Within ML-r²SCAN, the (100) surface of CaZnO2 in Cmcm is found to have a filled surface-state position with respect to the VB maximum of 0.282 eV.
Within ML-r²SCAN, the (10-1) surface of potassium trivanadate (KV3O8) in P2_1/c is found to have a filled surface-state position with respect to the VB maximum of 0.426 eV.
the Mg3NiO4(241) surface in Cmmm was studied in ML-r²SCAN, where its filled surface-state position with respect to the VB maximum equals 0.216 eV.
the SrCu2O3(110) surface in Cmmm was studied in ML-r²SCAN, where its filled surface-state position with respect to the VB maximum equals 0.150 eV.
Within ML-r²SCAN, the MnSc2S4(311) surface in Fd-3m is found to have a filled surface-state position with respect to the VB maximum of 0.57 eV.
the LaSm2SbO7(011) surface in Cmcm was studied in ML-r²SCAN, where its filled surface-state position with respect to the VB maximum equals 0.451 eV.
the Gd6MoO12(21-34) surface in R-3 was studied in ML-r²SCAN, where its filled surface-state position with respect to the VB maximum equals 0.68 eV.
Within ML-r²SCAN, the (110) surface of germanium oxide (GeO2) in Pbcn is found to have a filled surface-state position with respect to the VB maximum of 0.448 eV.
Within ML-r²SCAN, the (001) surface of SrLa2F8 in C2/m is found to have a filled surface-state position with respect to the VB maximum of 0.318 eV.
Within ML-r²SCAN, the Zn2GaSbN4(001) surface in P2_1/c is found to have a filled surface-state position with respect to the VB maximum of 0.178 eV.
Within ML-r²SCAN, the Zn2OS(010) surface in Pmmn is found to have a filled surface-state position with respect to the VB maximum of 0.309 eV.
Within ML-r²SCAN+rVV10, the BiH4AsO2(111) surface in P2_1/c is found to have a filled surface-state position with respect to the VB maximum of 0.198 eV.
the Li2BaMg(PO4)2(10-10) surface in P-3 was studied in ML-r²SCAN, where its filled surface-state position with respect to the VB maximum equals 0.462 eV.
the NiAs2O6(0001) surface in P-31m was studied in ML-r²SCAN+U, where its filled surface-state position with respect to the VB maximum equals 0.270 eV.
The (11-1) surface of MgNiP2O7 in P21/c was studied in ML-r²SCAN+U, where its filled surface-state position with respect to the VB maximum equals 0.61 eV.
Within ML-r²SCAN, the SrMgSbF(001) surface in P4/nmm is found to have a filled surface-state position with respect to the VB maximum of 0.308 eV.
Within ML-r²SCAN+U, the (101) surface of Li4CrSbO6 in C2 is found to have a filled surface-state position with respect to the VB maximum of 0.57 eV.
The (110) surface of calcium magnesium tungstate (Ca2MgWO6) in Fm-3m was studied in ML-r²SCAN, where its filled surface-state position with respect to the VB maximum equals 0.353 eV.
Within ML-r²SCAN, the Ta2SnSe3O3(11-1) surface in P1 is found to have a filled surface-state position with respect to the VB maximum of 0.222 eV.
Within ML-r²SCAN, the Mg3ZnS4(10-14) surface in R-3m is found to have a filled surface-state position with respect to the VB maximum of 0.181 eV.
Within ML-r²SCAN+U, the (100) surface of Mg2P2O7 in C2/m is found to have a filled surface-state position with respect to the VB maximum of 1.09 eV.
Within ML-r²SCAN+rVV10, the Cu6GeMoS8(311) surface in F-43m is found to have a filled surface-state position with respect to the VB maximum of 0.177 eV.
the Ba3CrO5(112) surface in I4/mcm was studied in ML-r²SCAN+U, where its filled surface-state position with respect to the VB maximum equals 0.168 eV.
the Zr3SnO8(101) surface in I-42m was studied in ML-r²SCAN, where its filled surface-state position with respect to the VB maximum equals 0.213 eV.